HfSCl2 (space group P-1) / ML-HSE / estimated band gap: 3.23 eV
AlIn2ScCa2O8 (space group P2_1/m, #11) / ML-HSE / estimated band gap: 4.32 eV
Be5GdYAlB6O18 (space group P1, #1) / ML-HSE / estimated band gap: 2.24 eV
Ca8SOF12 (space group P2_1, #4) / ML-HSE / estimated band gap: 5.19 eV
NbLiO2F2 (space group P2_1/c, #14) / ML-HSE / estimated band gap: 5.24 eV
Zn3Ca2Ge (space group P-6m2, #187) / ML-HSE / estimated band gap: 0.00 eV
C6H5O4Br3 (space group P21/c) / ML-DD-RSH-CAM / estimated band gap: 6.24 eV
SnLaS (space group P4/nmm, #129) / ML-HSE / estimated band gap: 0.00 eV
BaMn2O9P2 (space group Pnma, #62) / ML-HSE / estimated band gap: 2.42 eV
RuRaLiF6 (space group P4mm, #99) / ML-HSE / estimated band gap: 2.78 eV
C11H13N3O9Zn (space group P-1, #2) / ML-HSE / estimated band gap: 3.64 eV
Cu2SmLaO4 (space group R-3m, #166) / ML-HSE (remark: 4f levels left out) / estimated band gap: 3.85 eV